Read every value below as a machine-learned estimate of what the stated method would give, not as a calculation or measurement. Some random noise has been added.

We report the ML-r2SCAN segregation energy per atom (most stable interface position minus a position inside the semiconductor) for one Sb atom in place of a host Si atom at the plane of contact between Sb (arsenic type) and SiGe (110) (remark: an idealized interface) as -1.03 eV.
Question: For substitutional Zn on the Si site at the Si (001) face beneath a layer of Ni<sub>2</sub>In<sub>3</sub> (relaxed from COD 1538148) (remark: an idealized interface), what is the segregation energy (dopant energy at the best interface site minus that inside the semiconductor) in ML-r2SCAN? Answer: -1.47 eV.
With the ML-r2SCAN functional, the segregation energy (negative when the best interface site is more stable than a site inside the semiconductor) for the Zn-on-Si substitution sitting between the Er<sub>2</sub>Pt film and the SiGe (110) surface (remark: an idealized interface) works out to about -1.31 eV.
If you need the interfacial segregation energy for an extra Zr atom between lattice sites at the interface that Si (110) forms with SrGe (remark: an idealized interface), ML-r2SCAN gives -1.6 eV.
Within the ML-r2SCAN approximation, the segregation energy (energy change on moving the dopant from inside the semiconductor to its most stable interface site) for the Zn-on-Si substitution sitting between the Ta<sub>0.7</sub>La<sub>0.3</sub>O<sub>2.2</sub> film and the Si (001) surface (remark: an idealized interface; a learned potential made the glass) takes the value 0.1 eV.
Density functional theory with ML-r2SCAN puts the minimum segregation energy (interface minus semiconductor interior, at the most favourable site) for an interface between Gd<sub>5</sub>Si<sub>3</sub> and Si (111) containing interstitial Ti (remark: an idealized interface) at -2.1 eV.
Next is an interface between Ir and Si (001) containing Zn substituting for Si (remark: an idealized interface), where ML-r2SCAN puts the interface segregation energy (lowest-energy interface site minus semiconductor bulk site) at -1.9 eV.
ML-r2SCAN puts the interfacial segregation energy (energy at the preferred interface site, taking the semiconductor interior as zero) for Ag at an interstitial site in the interfacial region of ZrW<sub>2</sub>/Si (001) (remark: an idealized interface) at -1.8 eV.
When one Al atom in place of a host Si atom at the interface of Zr<sub>0.7</sub>La<sub>0.3</sub>O<sub>1.85</sub> on Si (001) (remark: an idealized interface; a learned potential made the glass) is treated with ML-r2SCAN, the segregation energy (best interface site versus semiconductor bulk, negative values favour pile-up) is -1.43 eV.
The ML-r2SCAN value of the interfacial dopant segregation energy for PtGe<sub>2</sub> on Ge (111) with the Hf interstitial at the interface (remark: an idealized interface) is -3.12 eV.
When an extra Pd atom between lattice sites at the interface between CoSi (FeSi type) and Si (111) (remark: an idealized interface) is treated with ML-r2SCAN, the best-site segregation energy (interface minus semiconductor interior) is -1.4 eV.
The ML-r2SCAN value of the bulk-to-interface segregation energy for substitutional As on the Ge site at an interface site in the Mo/Ge (001) stack (remark: an idealized interface) is -0.98 eV.
